Wherever a method is named below, the value is a machine-learned estimate of what it would give, not a calculation or measurement. Some random noise has been added.

With ML-estimated r2SCAN, the bulk-to-interface transfer energy (dopant energy at the best interface site minus that in the semiconductor) for interstitial Li at an interface site in the MoSi2/Ge(110) stack (remark: an idealized interface) is about -1.0 eV.
The ML-estimated r2SCAN result for the energy of segregation (dopant at the optimal interface site minus dopant in the semiconductor) of the PtGe/Si(001) heterointerface hosting N on the Si sublattice (remark: an idealized interface) is -2.48 eV.
If you need the minimum segregation energy (interface minus semiconductor interior, at the most favourable site) for a substitutional Sb atom sitting between the Ca film and the Si(111) surface (remark: an idealized interface), ML-estimated r2SCAN gives about -1.01 eV.
The ML-estimated r2SCAN segregation energy (energy change on moving the dopant from inside the semiconductor to its most stable interface site) for a single Al interstitial where TiGe2 meets Ge(111) (remark: an idealized interface) is -2.5 eV.
The ML-estimated r2SCAN result for the interface segregation energy (referenced to the dopant inside the semiconductor, negative if the best interface site attracts it) of the PdGe (MnP type)/Si(001) heterointerface hosting the Cu_i defect (remark: an idealized interface) is -1.49 eV.
System: Ru at an interstitial site at the plane of contact between Sc5Sn3 (relaxed from COD 8104090) and Si(001) (remark: an idealized interface); functional: ML-estimated r2SCAN; interface segregation energy (referenced to the dopant inside the semiconductor, negative if the best interface site attracts it): -2.44 eV.
The predicted best-site segregation energy (interface minus semiconductor interior) for the C_i defect at the junction of Ca5Si3 and Ge(111) (remark: an idealized interface), using ML-estimated r2SCAN, is about -1.7 eV.
For one Se atom in place of a host Si atom at the ZrSi2/SiGe(001) interface (remark: an idealized interface), ML-estimated r2SCAN gives the segregation energy (minimum dopant energy over interface sites minus its energy within the semiconductor) as about -2.3 eV.
